KW6ClO12 in P1 by ML-DFT-HSE06 → high-frequency dielectric constant 5.46
Na3CrCl6 in P-31c by ML-DFT-HSE06 → high-frequency dielectric constant 2.65
monoclinic La3AsSe3S3 in C2 by ML-DFT-HSE06 → high-frequency dielectric constant 7.77
orthorhombic Mg2ZrCd2Bi2S9 in Cmc2_1 by ML-DFT-HSE06 → high-frequency dielectric constant 7.20
trigonal Mn4Os2O9 (manganese osmium oxide) in P-3c1 by ML-r²SCAN+U and HSE06 → high-frequency dielectric constant 6.43
Cu2Ga2Te3Se in C2 by ML-r²SCAN and r²SCAN+rVV10 → high-frequency dielectric constant 11.1
rhombohedral SrTcF6 (strontium technetium fluoride) in R-3m by ML-DFT-HSE06 → high-frequency dielectric constant 2.48
monoclinic Sr4SiN4 in C2/c by ML-DFT-r2SCAN → electronic contribution to the dielectric constant from r2SCAN 5.43
Sr2ZrSnO6 in P21/c by ML-DFT-HSE06 → high-frequency dielectric constant 3.83
orthorhombic Rb2MnO4 (rubidium manganate) in Pnma by ML-DFT-HSE06 → high-frequency dielectric constant 2.81
β-magnesium antimonide by ML-DFT-r2SCAN → electronic contribution to the dielectric constant from r2SCAN 8.4
tetragonal TlIn3Te4 (thallium indium telluride) in I422 by ML-r²SCAN and r²SCAN+rVV10 → high-frequency dielectric constant 12.8